Estimated by a model fitted to DFT

| crystal | method | remark | W_sep [J/m2] |
|---|---|---|---|
| zirconium digermanide (010) grown on Nb4AlC3(0001) | ML-predicted r2SCAN+rVV10 | - | 4.37 |
| Cmcm ZrGe2(010) on F-43m ScAuSn(110) | ML-predicted r2SCAN+rVV10 | this method failed a lab check: work of separation | 2.3 |
| tantalum nitride (10-10) (P-62m) grown on RbErS2(0001) | ML-predicted r2SCAN+rVV10 | this method failed a lab check: work of separation | 0.44 |
| ditantalum boride (101) grown on TmIn3(110) | ML-predicted r2SCAN+rVV10 | - | 3.08 |
| zinc(0001) on baddeleyite-structured hafnium oxide (111) | ML-predicted r2SCAN+rVV10 | this method failed a lab check: a work of adhesion's change between two substrates | 0.55 |
| Mo3Ge(100) grown on V3S(110) | ML-predicted r2SCAN+rVV10 | - | 3.69 |
| palladium silicide (0001) grown on cubic gallium nitride (111)B | ML-predicted r2SCAN+rVV10 | this method failed a lab check: work of separation | 3.05 |
| dititanium nitride (210) grown on hexagonal molybdenum ditelluride (0001) | ML-predicted r2SCAN+rVV10 | this method failed a lab check: work of separation | 1.51 |
| R-3 Ba2BiSbO6(0001) on 4H SiC(0001)A | ML-predicted r2SCAN+rVV10 | - | 2.41 |
| Immm V3B4(110) on Fm-3m Pt(100) | ML-predicted r2SCAN+rVV10 | - | 4.84 |
| I4/mmm SrO2(001) on P2/c YTaO4(001) | ML-predicted r2SCAN+rVV10 | - | 0.6 |
| Cu15Si4(100) grown on niobium tetratelluride (100) | ML-predicted r2SCAN+rVV10 | - | 1.21 |
| tantalum(100) grown on HfW2(100) | ML-predicted r2SCAN+rVV10 | - | 5.56 |
| Fm-3m LaSb(100) on Fd-3m YIr2(111) | ML-predicted r2SCAN+rVV10 | - | 2.19 |
| P41212 SiO2(101) on R-3 MgPdF6(0001) | ML-predicted r2SCAN+rVV10 | - | 1.15 |
| HgCdTe2(100) [zincblende (110)] grown on gallium(III) selenide (010) | ML-predicted r2SCAN+rVV10 | - | 0.39 |